Approximate values: calculated results with some random noise added.

In the approximate DFT-HSE06 description of C on Ga's site next to Mn on Ga's site in wurtzite GaN (P63mc), the E(+3/+2) - E_VBM is about 0.3 eV.
The approximate DFT-r2SCAN result for the E(+1/0) - E_VBM of the Ga-O pair (Ga(Al)–Oᵢ) in α-Al₂O₃ is about 0.21 eV.
Approximate DFT-HSE06 puts the E(+1/0) - E_VBM for Cl on C's site next to a vacancy of C in 4H-SiC (P63mc) (remark: Cl_C–v_C(+1) has rearranged away from the named sites; Cl_C–v_C(0) has rearranged away from the named sites) at 2.4 eV.
Turning to the Nb-Si pair (Nb(Hf)–Si(Hf)) in monoclinic HfO₂, the approximate PBE0 E(0/-1) - E_VBM amounts to 5.0 eV.
For a Hf vacancy in HfSiO₄ (I4₁/amd), we find the approximate DFT-r2SCAN E(0/-2) - E_VBM to be 0.7 eV.
Here the E(-1/-2) - E_VBM for Cl on O's site next to N on O's site in monoclinic ZrO2 (P21/c) (remark: at or just beyond a band edge in HSE06) is given by approximate PBE0 as 5.44 eV.
Question: For the Ge-vacancy pair (Ge(Ga)–V(Ga)) in β-Ga₂O₃, what is the E(0/-2) - E_VBM in approximate DFT-r2SCAN? Answer: about 1.36 eV.
If you need the E(+3/+1) - E_VBM for the C-H pair (C(O)–Hᵢ) in monoclinic ZrO₂, approximate PBE0 gives about 3.29 eV.
Our approximate DFT-HSE06 estimate of the E(0/-2) - E_VBM for Zr on La's site next to a vacancy of La in hexagonal La2O3 (P-3m1) (remark: the host may rearrange around Zr_La–v_La(0)) is about 1.56 eV.
For the La-Zn pair (La(Al)–Zn(Al)) in alpha-Al₂O₃ (R3̄c), the E(0/-1) - E_VBM expected from approximate DFT-r2SCAN is about 0.66 eV.
At the approximate DFT-HSE06 level, the E(+2/+1) - E_VBM for Sc on Al's site next to a vacancy of N in wurtzite AlN (P63mc) is 1.06 eV.
This section concerns the Mg-Y pair (Mg(Ti)–Y(Ti)) in anatase TiO₂ (remark: the host may rearrange around Mg_Ti–Y_Ti(+1); a lower state of Mg_Ti–Y_Ti(+1) may be missing; the host may rearrange around Mg_Ti–Y_Ti(0)), whose E(+1/0) - E_VBM in approximate DFT-HSE06 is about 1.21 eV.
Property: E(+1/0) - E_VBM; system: Ge on Ga's site next to N on O's site in β-Ga2O3 (C2/m); approximate PBE0 value: about 1.77 eV.
